Task: estimate the ML-r2SCAN+rVV10 result for a (0001)-oriented surface of Ag (P6₃/mmc).
Answer: γ_surf 1.18 J m-2